Machine-learning estimates, not calculations

Crystal; Method; Remark; W_sep [J m-2]
Li2S(111) (Fm-3m) with a Ba3Nb2O8(0001) (R-3m) overlayer; ML-predicted r²SCAN+rVV10; -; 0.76
Nb3Si2(100) (P4/mbm) with a Sn(101) (I4_1/amd) overlayer; ML-predicted r²SCAN+rVV10; -; 2.66
VB(111) (Cmcm) with a TaN(100) (Fm-3m) overlayer; ML-predicted r²SCAN+rVV10; -; 3.2
PdCoO2(0001) (R-3m) with a CaAg(010) (Cmcm) overlayer; ML-predicted r²SCAN+rVV10; -; 4.08
Pm-3m HoHg(100) on R-3m PdCoO2(0001); ML-predicted r²SCAN+rVV10; -; 5.52
I4/mcm Pt3Ge(112) on Cmc21 Ca3Ti2O7(100); ML-predicted r²SCAN+rVV10; this method failed a lab check: work of separation; 1.3
R32 Ni3Se2(10-11) on I4/mcm Zr2Si(001); ML-predicted r²SCAN+rVV10; -; 3.31
SrMoO4(001) (I4_1/a) with an Al(100) (Fm-3m) overlayer; ML-predicted r²SCAN+rVV10; this method failed a lab check: work of separation; 0.84
P63/mmc Tc(10-10) on P63/mmc MnBi(10-10); ML-predicted r²SCAN+rVV10; -; 2.64
Im-3m Cr(100) on Fd-3m YPt2(110); ML-predicted r²SCAN+rVV10; -; 3.47
Im-3m V(110) on P41212 SiO2(001); ML-predicted r²SCAN+rVV10; this method failed a lab check: work of separation; 2.9
Fm-3m TbTe(100) on F-43m GaN(100); ML-predicted r²SCAN+rVV10; this method failed a lab check: work of separation; 2.81
Pnma ZrPtGe(100) on I41/amd TiO2(112); ML-predicted r²SCAN+rVV10; this method failed a lab check: work of separation; 2.43
V2AlC(10-10) (P6_3/mmc) with an AuZn(100) (Pm-3m) overlayer; ML-predicted r²SCAN+rVV10; -; 2.2
Zr2Si(001) (I4/mcm) with a Co2MnAl(100) (Fm-3m) overlayer; ML-predicted r²SCAN+rVV10; -; 4.32
KLaS2(10-14) (R-3m) with a MgO(100) (Fm-3m) overlayer; ML-predicted r²SCAN+rVV10; -; 0.4